Calculated results with some random noise added

Within approximate hybrid DFT (HSE06), the Be-P pair (Be_Si–P_C) in 4H-silicon carbide is found to have a binding energy (positive if they attract) (Fermi level at the conduction band's bottom) of 1.68 eV.